Estimated by a model fitted to DFT

formula, space group, case, method, association energy for EF = Ev + Eg/2 (energy released on pairing) [eV]
monoclinic HfO2, P21/c, Hf_{O}-Re_{Hf} complex, estimated HSE06 hybrid DFT, 0.94